Estimates from a network trained on simulations for real and hypothetical materials (not calculations):

[ML-r2SCAN+rVV10 with HSE06 band edges] As₂Te₃ [C2/m], As-site N (N_As) (remark: further charges may be stable): (0/−) CTL above the VBM = 0.39 eV
[ML-HSE06 + spin-orbit coupling] In₀.₃₇₅Al₀.₄₃₇₅Ga₀.₁₈₇₅As/In₀.₅₆₂₅Ga₀.₄₃₇₅As₀.₈₁₂₅Sb₀.₁₈₇₅ heterojunction, (001) orientation, at the in-plane lattice constant of In₀.₇₅Al₀.₂₅As (remark: this method failed a lab check): valence band offset (first layer relative to the second layer) = -0.31 eV
[ML-r2SCAN] Li₂CoIn₈ [P4/mmm]: intrinsic resistivity at 300 K = 20.1 μΩ·cm
[ML-HSE06] InBO₃ [R3̄c], B-site Be (Be_B) (remark: further charges may be stable): (0/−) CTL above the VBM = 1.08 eV
[ML-r2SCAN] Ba₈HfGa₂Ni₆Rh [Cmmm]: rigidity modulus = 10.2 GPa
[ML-r2SCAN+rVV10 with HSE06 band edges] NaTl-type LiGa(111) on a hexagonal K₃P(0001) substrate (remark: this method failed a lab check): electron Schottky barrier = -0.04 eV
[ML-r2SCAN with HSE06's shift] amorphous barium hafnium aluminum oxynitride (Ba₀.₄₈Hf₀.₄₃Al₀.₀₉O₁.₂₀₅N₀.₁₈) (remark: a learned potential made the glass; this method failed a lab check): estimated Tauc band gap = 3.98 eV
[ML-r2SCAN] LiTiHfO₄ [P4₁22], (110) face: surface energy σ = 1.11 J/m^2
[ML-r2SCAN] HfTa4WN6 [P3], neutral W vacancy, W-rich: E_f = 0.75 eV
[ML-r2SCAN] BaIrO₃ [Pnma], (100) face: DFT-r2SCAN adsorption energy of atomic oxygen = 1.25 eV
[ML-r2SCAN+rVV10 with HSE06 band edges] HgSe [P3₂21], Se-site F (F_Se), optimal growth conditions for forming the defect (remark: further charges may be stable): formation energy (EF = Eg/2) = 0.76 eV
[ML-r2SCAN] Zr₃Zn₄Ge₄ [I4mm]: plasma energy ħω_p = 3.66 eV
[ML-HSE06] Zn₃AlAsSe₃ [C222₁], missing Al atom (v_Al) (remark: further charges may be stable): (0/−) CTL above the VBM = 0.88 eV
[ML-r2SCAN with HSE06's shift] amorphous Zn70Zr14Al11W5 oxide (remark: a learned potential made the glass; this method failed a lab check): estimated Tauc band gap = 3.50 eV
[ML-r2SCAN] TaB₂ [I4₁/amd]: intrinsic resistivity at 300 K = 9.7 μΩ·cm
[ML-r2SCAN] Pb₃Mn–a-ZrO₂ interface (remark: a learned potential made the glass): work of separation with slabs frozen at the interface geometry = 0.27 J/m^2